Estimated by a model fitted to DFT

Q: What does estimated r2SCAN+rVV10 give for InVO4(011) [Cmcm] covered by ZnSe(100) [F-43m]?
A: The work of separation is 1.08 J/m².